Surrogate-model predictions

* alpha-quartz SiO2 in P3221, P on O's site next to S on O's site: ML-HSE06 (remark: shallow levels aren't counted) (0/-) charge transition level above the VBM 4.18 eV
* bixbyite indium(III) oxide, nearest-neighbor Ca<sub>In</sub>–O<sub>i</sub> pair: ML-estimated HSE06 E<sub>b</sub> (positive means attraction) for Ca<sub>In</sub> (q = 0) + O<sub>i</sub> (q = +2) -> (Ca<sub>In</sub>–O<sub>i</sub>) (q = +2) 1.25 eV
* hexagonal La2O3 in P-3m1, As on La's site next to Sb on La's site: ML-estimated HSE06 E<sub>b</sub> (positive means attraction) for As<sub>La</sub> (q = -2) + Sb<sub>La</sub> (q = -2) -> (As<sub>La</sub>–Sb<sub>La</sub>) (q = -4) 0.46 eV
* molybdenite (molybdenum disulphide) in P6<sub>3</sub>/mmc, nearest-neighbor Nb<sub>Mo</sub>–Zn<sub>Mo</sub> pair: estimated HSE06 (remark: shallow levels aren't counted) (2-/3-) charge transition level below the CBM 0.27 eV
* monoclinic zirconium dioxide in P2<sub>1</sub>/c, nearest-neighbor Ba<sub>Zr</sub>–Cl<sub>O</sub> pair: estimated HSE06 E<sub>b</sub> (positive means attraction) for Ba<sub>Zr</sub> (q = 0) + Cl<sub>O</sub> (q = +3) -> (Ba<sub>Zr</sub>–Cl<sub>O</sub>) (q = +3) 1.27 eV
* wurtzite ZnO in P63mc, S on O's site next to interstitial Cr: ML-HSE06 E<sub>b</sub> (positive means attraction) for S<sub>O</sub> (q = 0) + Cr<sub>i</sub> (q = +3) -> (S<sub>O</sub>–Cr<sub>i</sub>) (q = +3) 0.1 eV
* h-BN in P63/mmc, Sb on B's site next to Y on B's site: ML-HSE06 (remark: shallow levels aren't counted) (-/2-) charge transition level above the VBM 5.08 eV
* Si (silicon), interstitial Sb diffusion, q = -1: ML-predicted HSE06 migration barrier 0.81 eV
* MgO in Fm-3m, Be on Mg's site next to Lu on Mg's site: ML-estimated HSE06 E<sub>b</sub> (positive means attraction) for Fermi level at the conduction band minimum 1.04 eV
* InGaZnO<sub>4</sub> (IGZO) in P2/m, nearest-neighbor Al<sub>Zn</sub>–Ti<sub>Zn</sub> pair, long-range-ordered alloy: ML-HSE06 E<sub>b</sub> (positive means attraction) for neutral defects -0.59 eV
* zircon (ZrSiO<sub>4</sub>), nearest-neighbor C<sub>O</sub>–Na<sub>Si</sub> pair: ML-HSE06 E<sub>b</sub> (positive means attraction) for C<sub>O</sub> (q = +4) + Na<sub>Si</sub> (q = -1) -> (C<sub>O</sub>–Na<sub>Si</sub>) (q = +3) 6.78 eV
* theta-aluminum oxide, nearest-neighbor C<sub>O</sub>–Sn<sub>Al</sub> pair: estimated HSE06 E<sub>b</sub> (positive means attraction) for C<sub>O</sub> (q = +2) + Sn<sub>Al</sub> (q = +1) -> (C<sub>O</sub>–Sn<sub>Al</sub>) (q = +3) -0.45 eV